# Values estimated by a neural network for real and hypothetical materials

Ac₁₀LuSi₁₄Te in No. 12 was studied in ML-DFT (r2SCAN), where its shear modulus μ equals 42 GPa.
Within ML-DFT (r2SCAN), DyScNi in No. 62 is found to have a shear modulus μ of 22 GPa.
Sc2SbO2 in I4/mmm was studied in ML-DFT (r2SCAN), where its shear modulus μ equals 36 GPa.
As₂Pd₂In in No. 15 was studied in ML-DFT (r2SCAN), where its shear modulus μ equals 24 GPa.
Within ML-DFT (r2SCAN), MgCoPRe2 in I-4m2 is found to have a shear modulus μ of 70 GPa.
Within ML-hybrid DFT (HSE06), Cu₆Hg₃In₄O₁₂ in No. 62 is found to have a shear modulus μ of 27 GPa.
Within ML-r2SCAN+rVV10, V₄In₃AgTe₁₂ in No. 11 is found to have a shear modulus μ of 16 GPa.
Li4CdIn4Se5S4 in P-1 was studied in ML-r2SCAN+rVV10, where its shear modulus μ equals 15 GPa.